Surrogate-model predictions

We ran ML-predicted HSE06 on diffusion of interstitial palladium in zinc-blende boron arsenide (F-43m) (q=0) and found that its migration barrier is 1.07 eV.

We ran estimated r²SCAN on diffusion of interstitial silicon in zinc-blende aluminum arsenide (F-43m) (q=+2) and found that its migration barrier is 1.19 eV.

When the Ta_Hf-Nb_Hf associate in baddeleyite-type hafnia is calculated with ML-HSE06, the E_bind for EF at the CBM (positive = bound) is -0.07 eV.

We ran ML-estimated r²SCAN on Se migration by the vacancy mechanism in CaF2 (Fm-3m) (fluorite-type, on F's site, paired with a vacancy of F, charge 0) and found that its migration barrier is 2.15 eV.

When Ca on Zn's site next to N on O's site in InGaZnO4 (P2/m) (an ordered alloy) is calculated with surrogate HSE06, the E_bind for Ca_Zn^{0} + N_O^{4+} ⇌ (Ca_Zn–N_O)^{4+} (positive = bound) is -0.33 eV.

We ran estimated HSE06 on the O_i-Mg_Si associate in α-quartz silicon dioxide (P3221) (remark: shallow levels aren't counted) and found that its (2+/+) charge transition level above the VBM is 0.98 eV.

When diffusion of interstitial germanium in zinc-blende ZnTe (F-43m) (q=0) is calculated with surrogate HSE06, the migration barrier is 0.59 eV.

We ran ML-HSE06 on La on Zn's site next to Sn on Zn's site in zinc-blende ZnSe (F-43m) (remark: shallow levels aren't counted) and found that its (3+/+) charge transition level above the VBM is 1.24 eV.

We ran ML-estimated r²SCAN on diffusion of interstitial carbon in zinc-blende gallium(III) arsenide (F-43m) (q=+2) and found that its migration barrier is 0.96 eV.

When the Na_i-Ga_Al associate in α-aluminum oxide (R-3c) is calculated with estimated HSE06, the E_bind for Ga_Al^{2-} + Na_i^{+} ⇌ (Ga_Al–Na_i)^{-} (positive = bound) is 1.65 eV.

We ran ML-HSE06 on Ge on Sn's site next to La on Sn's site in rutile SnO2 (P42/mnm) (remark: shallow levels aren't counted) and found that its donor ionization energy (+/0) is 2.37 eV.

When In on Hf's site next to W on Hf's site in HfZrO4 (Pc) (an ordered alloy) is calculated with ML-estimated HSE06, the E_bind for In_Hf^{-} + W_Hf^{3-} ⇌ (In_Hf–W_Hf)^{4-} (positive = bound) is -0.26 eV.

We ran surrogate HSE06 on the Sn_Ge-Ba_Ge associate in diamond-cubic germanium (remark: shallow levels aren't counted) and found that its acceptor ionization energy (0/−) is 0.67 eV.

When the Ni_i-H_i associate in monoclinic zirconium dioxide (P21/c) is calculated with estimated HSE06, the E_bind for H_i^{+} + Ni_i^{2+} ⇌ (H_i–Ni_i)^{3+} (positive = bound) is -0.18 eV.

We ran estimated r²SCAN on Sn migration by the vacancy mechanism in ZnS (F-43m) (zinc-blende, on Zn's site, paired with a vacancy of Zn, charge 0) and found that its migration barrier is 1.62 eV.

When diffusion of interstitial gallium in diamond-cubic carbon (Fd-3m) (q=+3) is calculated with estimated r²SCAN, the migration barrier is 2.34 eV.

When the Sr_La-Sn_La associate in hexagonal lanthana is calculated with ML-estimated HSE06 (remark: shallow levels aren't counted), the (2−/4−) charge transition level above the VBM is 4.98 eV.

We ran ML-HSE06 on the C_Si-As_Si associate in zircon-type ZrSiO4 (remark: shallow levels aren't counted) and found that its (2+/+) charge transition level above the VBM is 0.6 eV.

We ran ML-estimated r²SCAN on vacancy-assisted diffusion of substitutional germanium on rhodium sites in fcc rhodium metal (Fm-3m) and found that its migration barrier is 1.53 eV.

We ran surrogate HSE06 on the H_i-Cu_i associate in wurtzite gallium(III) nitride (P63mc) and found that its E_bind for EF at the CBM (positive = bound) is 1.19 eV.

We ran estimated HSE06 on the Sb_In-C_As associate in CuAu-I ordered As2GaIn (compositionally ordered alloy) and found that its E_bind for C_As^{-} + Sb_In^{2+} ⇌ (C_As–Sb_In)^{+} (positive = bound) is 0.66 eV.

When the v_S-As_S associate in 2H-molybdenum disulphide (P63/mmc) is calculated with ML-predicted HSE06 (remark: shallow levels aren't counted), the (+/0) charge transition level above the VBM is 0 eV.

We ran ML-estimated HSE06 on Ag on Zn's site next to interstitial Fe in wurtzite ZnO (P63mc) and found that its E_bind for EF at midgap (positive = bound) is 1.69 eV.

When diffusion of interstitial chromium in ordered zinc-blende GeSi (F-43m) (q=0) is calculated with ML-estimated HSE06, the migration barrier is 0.85 eV.

We ran ML-estimated HSE06 on the Ni_i-Cl_C associate in 4H-silicon carbide and found that its E_bind for EF at the CBM (positive = bound) is 0.98 eV.

We ran ML-predicted HSE06 on the Se_i-Zr_W associate in 2H-tungsten diselenide and found that its E_bind for Zr_W^{2-} + Se_i^{0} ⇌ (Zr_W–Se_i)^{2-} (positive = bound) is 0.26 eV.

We ran ML-predicted r²SCAN on diffusion of interstitial germanium in zinc-blende cadmium telluride (F-43m) (q=+1) and found that its migration barrier is 0.52 eV.

We ran surrogate HSE06 on the Na_i-Cr_i associate in diamond cubic silicon (Fd-3m) and found that its E_bind for neutral pair from neutral constituents (positive = bound) is 0.3 eV.

We ran surrogate HSE06 on Cd on Ga's site next to interstitial N in zinc-blende GaP (F-43m) (remark: shallow levels aren't counted) and found that its (−/2−) charge transition level above the VBM is 1.63 eV.

We ran ML-predicted HSE06 on I on O's site next to W on Si's site in HfSiO4 (I41/amd) and found that its E_bind for I_O^{0} + W_Si^{0} ⇌ (I_O–W_Si)^{0} (positive = bound) is 1.72 eV.

When the Cl_i-Sc_Al associate in 2H-aluminum nitride is calculated with estimated HSE06, the E_bind for neutral pair from neutral constituents (positive = bound) is 0.57 eV.

We ran ML-predicted HSE06 on the Li_i-Hf_Si associate in β-silicon nitride (P63/m) (remark: shallow levels aren't counted) and found that its (−/2−) charge transition level above the VBM is 5.55 eV.